Estimated by a model fitted to DFT

Task: estimate the ML-r²SCAN+rVV10 result for γ′-Cu$_3$Al(021) grown on P-AuBr(001) (remark: this method failed a lab check: work of separation).
Answer: work of separation (WoS) 0.5 J m⁻²

Task: estimate the ML-r²SCAN+rVV10 result for P42/mnm CoGa3(100) on Fddd BaAu2P4(011) (remark: this method failed a lab check: work of separation).
Answer: work of separation (WoS) 1.69 J m⁻²